# Properties predicted by machine learning

With an ML model of a dielectric-dependent hybrid + SOC, we obtain for the Ca₀.₅Sr₀.₅ZrO₃/KTaO₃ interface, pseudomorphic on SrZr₀.₅Ti₀.₅O₃(001) (remark: this method failed a lab check) an electron barrier from Sr₀.₅Ca₀.₅ZrO₃ into KTaO₃ of -1.91 eV.
Calculations on the β-Ga₂O₃/β-Ga₁.₇₅Al₀.₂₅O₃ interface, pseudomorphic on β-Al₁.₅Ga₀.₅O₃(010) with an ML model of a dielectric-dependent hybrid + SOC (remark: this method failed a lab check) yield an electron barrier from β-Ga₂O₃ into β-Al₀.₂₅Ga₁.₇₅O₃ of 0.27 eV.
Calculations on the β-Ga₁.₂₅Al₀.₇₅O₃/β-AlGa₀.₅In₀.₅O₃ interface, pseudomorphic on β-Al₀.₂₅Ga₁.₇₅O₃(−201) with an ML model of a dielectric-dependent hybrid + SOC (remark: this method failed a lab check) yield an electron barrier from β-Al₀.₇₅Ga₁.₂₅O₃ into β-AlIn₀.₅Ga₀.₅O₃ of -0.34 eV.
Calculations on the β-Ga₁.₇₅In₀.₂₅O₃/β-In₀.₅Al₁.₅O₃ interface, pseudomorphic on β-AlGaO₃(−201) with an ML model of a dielectric-dependent hybrid + SOC (remark: this method failed a lab check) yield an electron barrier from β-In₀.₂₅Ga₁.₇₅O₃ into β-Al₁.₅In₀.₅O₃ of 1.03 eV.
With an ML model of a dielectric-dependent hybrid + SOC, we obtain for the KTaO₃/Ag₀.₅K₀.₅NbO₃ interface, pseudomorphic on La₀.₅Bi₀.₅Al₀.₂₅Sc₀.₇₅O₃(001) (remark: this method failed a lab check) an electron barrier from KTaO₃ into K₀.₅Ag₀.₅NbO₃ of -0.60 eV.
With an ML model of a dielectric-dependent hybrid + SOC, we obtain for the Pb₀.₅Ca₀.₅SnO₃/KSb₀.₅Ta₀.₅O₃ interface, pseudomorphic on Sr₀.₅Ca₀.₅Zr₀.₂₅Ti₀.₇₅O₃(001) (remark: this method failed a lab check) an electron barrier from Ca₀.₅Pb₀.₅SnO₃ into KTa₀.₅Sb₀.₅O₃ of 0.65 eV.
Calculations on KTa0.25Sb0.75O3/AgTa0.25Nb0.75O3 on KTaO3(001) with an ML model of a dielectric-dependent hybrid + SOC (remark: this method failed a lab check) yield an electron barrier from KTa₀.₂₅Sb₀.₇₅O₃ into AgTa₀.₂₅Nb₀.₇₅O₃ of 0.53 eV.
Calculations on the Na₀.₅K₀.₅TaO₃/PbTiO₃ interface, pseudomorphic on KTaO₃(001) with an ML model of a dielectric-dependent hybrid + SOC (remark: this method failed a lab check) yield an electron barrier from K₀.₅Na₀.₅TaO₃ into PbTiO₃ of -0.26 eV.
With an ML model of a dielectric-dependent hybrid + SOC, we obtain for BaTiO3/K0.5Ag0.5SbO3 on Ba0.5Ca0.5HfO3(001) (remark: this method failed a lab check) an electron barrier from BaTiO₃ into K₀.₅Ag₀.₅SbO₃ of -1.76 eV.
Calculations on La0.5Y0.5LuO3/SrSnO3 on PbZrO3(001) with an ML model of a dielectric-dependent hybrid + SOC (remark: this method failed a lab check) yield an electron barrier from La₀.₅Y₀.₅LuO₃ into SrSnO₃ of -3.49 eV.
With an ML model of a dielectric-dependent hybrid + SOC, we obtain for the β-Al₀.₂₅In₀.₂₅Ga₁.₅O₃/β-Ga₁.₅Al₀.₅O₃ interface, pseudomorphic on β-AlIn₀.₂₅Ga₀.₇₅O₃(−201) (remark: this method failed a lab check) an electron barrier from β-Al₀.₂₅In₀.₂₅Ga₁.₅O₃ into β-Al₀.₅Ga₁.₅O₃ of 0.23 eV.
With an ML model of a dielectric-dependent hybrid + SOC, we obtain for the SrZrO₃/KTaO₃ interface, pseudomorphic on LaAl₀.₇₅Lu₀.₂₅O₃(001) (remark: this method failed a lab check) an electron barrier from SrZrO₃ into KTaO₃ of -1.88 eV.
Calculations on the Pb₀.₅Sr₀.₅SnO₃/KTaO₃ interface, pseudomorphic on PbTiO₃(001) with an ML model of a dielectric-dependent hybrid + SOC (remark: this method failed a lab check) yield an electron barrier from Sr₀.₅Pb₀.₅SnO₃ into KTaO₃ of -0.38 eV.
With an ML model of a dielectric-dependent hybrid + SOC, we obtain for the SrZrO₃/PbSn₀.₇₅Zr₀.₂₅O₃ interface, pseudomorphic on SrZrO₃(001) (remark: this method failed a lab check) an electron barrier from SrZrO₃ into PbZr₀.₂₅Sn₀.₇₅O₃ of -1.39 eV.
With an ML model of a dielectric-dependent hybrid + SOC, we obtain for the β-Al₀.₇₅In₀.₅Ga₀.₇₅O₃/β-In₀.₅Al₁.₅O₃ interface, pseudomorphic on β-Al₀.₇₅Ga₁.₂₅O₃(010) (remark: this method failed a lab check) an electron barrier from β-Al₀.₇₅In₀.₅Ga₀.₇₅O₃ into β-Al₁.₅In₀.₅O₃ of 0.92 eV.
With an ML model of a dielectric-dependent hybrid + SOC, we obtain for the Sr₀.₅Ca₀.₅Zr₀.₅Ti₀.₅O₃/KNbO₃ interface, pseudomorphic on GdScO₃(001) (remark: this method failed a lab check) an electron barrier from Sr₀.₅Ca₀.₅Zr₀.₅Ti₀.₅O₃ into KNbO₃ of -1.48 eV.